NaSr5GeSe5 (space group Amm2) by ML-r2SCAN => gap slope with pressure -29 meV/GPa
trigonal CdHfTeO6 (space group P312) by ML-r2SCAN => gap slope with pressure 36 meV/GPa
triclinic S4H12F2Ga2N2O8P2 (space group P-1) by ML-r2SCAN+rVV10 => gap slope with pressure 84 meV/GPa
triclinic LaO2F (space group P-1) by ML-r2SCAN => gap slope with pressure 12 meV/GPa
Be3FeRhO6 (space group R-3c) by ML-r2SCAN+U => gap slope with pressure 3 meV/GPa
Tm2MgTiO6 (space group P21/c) by ML-r2SCAN+rVV10 (remark: 4f levels left out) => gap slope with pressure 7 meV/GPa
tetragonal Ba2CaSc2O6 (space group I4/mmm) by ML-r2SCAN => gap slope with pressure 6 meV/GPa
triclinic CdMn2O2F6 (space group P1) by ML-r2SCAN+U => gap slope with pressure 0 meV/GPa
monoclinic AgVTeO5 (space group P2_1/c) by ML-r2SCAN => gap slope with pressure -39 meV/GPa
monoclinic ZrSc4Ti3V4O16 (space group P2_1/m) by ML-r2SCAN+U => gap slope with pressure -8 meV/GPa
hexagonal SrMn3O4 (space group P-62c) by ML-r2SCAN => gap slope with pressure 6 meV/GPa
triclinic C12H21O2KSe (space group P-1) by ML-r2SCAN+rVV10 => gap slope with pressure 23 meV/GPa
rhombohedral Bi3SbSe3S3 (space group R3m) by ML-r2SCAN+rVV10 => gap slope with pressure -121 meV/GPa
orthorhombic CaScF5 (space group C222_1) by ML-r2SCAN => gap slope with pressure 28 meV/GPa
triclinic GaH3WO6 (space group P-1) by ML-r2SCAN+rVV10 => gap slope with pressure -9 meV/GPa
monoclinic SrCa(CO3)2 (space group P2_1/m) by ML-r2SCAN => gap slope with pressure 5 meV/GPa
triclinic SrCa3W4O16 (space group P-1) by ML-r2SCAN => gap slope with pressure -3 meV/GPa
rhombohedral Sr3ScRhO6 (space group R-3c) by ML-r2SCAN+U => gap slope with pressure 15 meV/GPa
tetragonal Ba2SrY2O6 (space group I4/mmm) by ML-r2SCAN => gap slope with pressure 4 meV/GPa
Zr2Ni2GaSb (space group I-42d) by ML-r2SCAN => gap slope with pressure 6 meV/GPa
orthorhombic PbSnO3 (space group Pnma) by ML-r2SCAN => gap slope with pressure 18 meV/GPa
trigonal RbAl(SO4)2 (space group P-3m1) by ML-r2SCAN => gap slope with pressure 121 meV/GPa
triclinic Mg2Cu2AuC4 (space group P1) by ML-r2SCAN => gap slope with pressure -18 meV/GPa
Li3SbS4 (space group I-42m) by ML-r2SCAN+rVV10 => gap slope with pressure -14 meV/GPa
triclinic C12H10Br2HgN2 (space group P-1) by ML-r2SCAN+rVV10 => gap slope with pressure -135 meV/GPa
orthorhombic Rb3K4O2I3 (space group Immm) by ML-r2SCAN+rVV10 => gap slope with pressure 98 meV/GPa
orthorhombic Na3SrTa2Br3O12 (space group Pbcn) by ML-r2SCAN => gap slope with pressure 4 meV/GPa
orthorhombic BaY2S4 (space group Pnma) by ML-r2SCAN+rVV10 => gap slope with pressure -37 meV/GPa
monoclinic Rb2Ba3Cu2As2Se10 (space group C2/m) by ML-r2SCAN+rVV10 => gap slope with pressure -44 meV/GPa
BaCaSn2B4S12 (space group P1) by ML-r2SCAN => gap slope with pressure 6 meV/GPa
monoclinic C10H11Br3O3 (space group Cc) by ML-r2SCAN+rVV10 => gap slope with pressure -76 meV/GPa
monoclinic Cs3RhBr6 (space group C2/c) by ML-r2SCAN+rVV10 => gap slope with pressure -12 meV/GPa